These calculated values have been blurred a little, so none is exact

approximate HSE06 gives a Cl atom occupying an O site next to substitutional F on the O sublattice in α-Al2O3 a (+2/0) level measured from the valence band maximum of 6.43 eV.